Estimates, from a fitted model

ML-estimated optical dielectric constant:
Cd2Si (Fm-3m, No. 225): 17.3
Rb3Mg2Cl7: 2.60
Cu0.52Cr2Co0.48S4: 11.1
Na2HF3: 1.66
Ba2TiI8: 5.1
C3N (Cmmm, No. 65): 4.12
Li0.25Tl0.75Cl: 4.02
Ba2Pd(IO)2: 4.94
PdW2O7: 5.2
Sr2Zn(BrO)2: 3.65
TlFeO2: 5.7
La5KCd4Te12: 8.2
Ba2As1.09Sb0.91S5: 6.1
HAlS2: 4.15
PrSbO4: 3.96
Pb1.83Mg0.23Ta1.77O6.39: 5.5
N5Cl4: 3.07
Ca14Ga2Sn2O21: 3.40
Al0.28In0.04Fe0.68C0.04N0.96 (P6_3mc, No. 186): 8.7
V7GaO12: 7.4
Li3In0.25Al0.75P2: 6.6
YbBr: 5.2
Ga1.8Cu0.2Se2.5: 6.8
CoS3: 12.4